Surrogate-model predictions

monoclinic ZrO2, first-neighbour pair formed by Fe at a site normally held by Zr and C substituting for O / ML-estimated HSE06 / charge-conserving binding energy for C_O(+6) + Fe_Zr(0) → C_O–Fe_Zr(+6) 0.96 eV
rutile (TiO2), F occupying one O site directly beside Ba at a site normally held by Ti / ML-HSE06 (remark: shallow levels aren't counted) / E_C − ε(+2/+1) 3.04 eV